Neural-network predictions for real and hypothetical materials (not simulated directly)

ML-r2SCAN+rVV10 with HSE06 band edges predicts that monolayer PtSe2 on VS2 (remark: this method failed a lab check) has an electron barrier of 1.23 eV.

ML-r2SCAN+rVV10 gives the (100) facet of tetragonal ZnGa₂Te₄ (zinc gallium telluride) (I4̄) (from the bulk band edges) an ionization potential of 5.71 eV.